Properties predicted by machine learning for possibly hypothetical materials (not calculations):

Fe5InIr4 (R3) | ML-r2SCAN | predicted band gap 0.00 eV
Mn2SnC (R-3m) | ML-r2SCAN | predicted band gap 0.00 eV
Ca2MgMn2FeO8 (C2) | ML-r²SCAN+U | predicted band gap 0.86 eV
KZrBi (I4/mmm) | ML-r²SCAN+rVV10 | predicted band gap 0.00 eV